Machine-learning estimates, not calculations

At the ML-predicted r2SCAN+rVV10 level, a Rh(001)/Y2O3(110) stack (remark: this method failed a lab check: a work of adhesion's change between two substrates) shows a work of separation of 1.76 J/m².